Surrogate-model predictions

[surrogate r2SCAN+rVV10] LuNbO4(010) covered by CrO2(100) (remark: this method failed a lab check: work of separation): work of separation = 1 J/m²
[surrogate r2SCAN+rVV10] FeB-type HfSi(111)/Ba(110) interface (remark: this method has passed no lab check, and failed one on pairs that react): work of separation = 1.6 J/m²
[surrogate r2SCAN+rVV10] TaP(001) covered by PtSn(10-11): work of separation = 3.9 J/m²
[surrogate r2SCAN+rVV10] Ta2B(001) covered by hexagonal C(0001): work of separation = 1.1 J/m²
[surrogate r2SCAN+rVV10] Cu2SiS3(010) covered by MnIr(112) (remark: this method failed a lab check: work of separation): work of separation = 2.3 J/m²
[surrogate r2SCAN+rVV10] SrCaSn(100) covered by tetragonal MoO2(100) (remark: this method failed a lab check: work of separation): work of separation = 1.7 J/m²
[surrogate r2SCAN+rVV10] VP(10-10) covered by TiAl3(001): work of separation = 3.3 J/m²
[surrogate r2SCAN+rVV10] Fd-3m Ge(111) on R-3 CrGeTe3(0001): work of separation = 0.6 J/m²
[surrogate r2SCAN+rVV10] F-43m AgI(110) on P21/c Ag2SiS3(001): work of separation = 0.2 J/m²
[surrogate r2SCAN+rVV10] ZnAs(010) covered by BiOF(001): work of separation = 0.5 J/m²
[surrogate r2SCAN+rVV10] cubic La(110) covered by Nb(100): work of separation = 2.7 J/m²
[surrogate r2SCAN+rVV10] Sr2TiO4(001) covered by HoTl(111) (remark: this method failed a lab check: work of separation): work of separation = 1.3 J/m²
[surrogate r2SCAN+rVV10] cubic ZnS(100) covered by ScRh3(100) (remark: this method failed a lab check: work of separation): work of separation = 2.8 J/m²
[surrogate r2SCAN+rVV10] P63/mmc Er(10-10) on Pm-3m BaMoO3(110): work of separation = 3.2 J/m²
[surrogate r2SCAN+rVV10] Pnma IrGe(001) on Fm-3m RbI(100) (remark: this method failed a lab check: work of separation): work of separation = 0.4 J/m²
[surrogate r2SCAN+rVV10] Y4C5(010) covered by Ti3Se4(10-10): work of separation = 2.3 J/m²
[surrogate r2SCAN+rVV10] Fm-3m YSe(100) on Fd-3m MgAl2O4(100) (remark: this method failed a lab check: work of separation): work of separation = 1.9 J/m²
[surrogate r2SCAN+rVV10] zircon-type YPO4(100)/TiAl(101) interface (remark: this method failed a lab check: a work of adhesion's change between two substrates): work of separation = 1 J/m²
[surrogate r2SCAN+rVV10] TaAs(001) covered by Nb5Se4(100): work of separation = 2 J/m²
[surrogate r2SCAN+rVV10] Cs(100) covered by V(110): work of separation = 0.7 J/m²
[surrogate r2SCAN+rVV10] SrCO3(001) covered by hexagonal CuAlO2(11-20): work of separation = 1.2 J/m²
[surrogate r2SCAN+rVV10] Ag2SO4(011) covered by VB2(10-11) (remark: this method failed a lab check: work of separation): work of separation = 1.2 J/m²
[surrogate r2SCAN+rVV10] P63/mmc AlTi4N3(0001) on Fm-3m Li3Sb(111) (remark: this method failed a lab check: work of separation): work of separation = 1.6 J/m²
[surrogate r2SCAN+rVV10] Zr2InN(10-10) covered by Zr3O(10-11): work of separation = 1.9 J/m²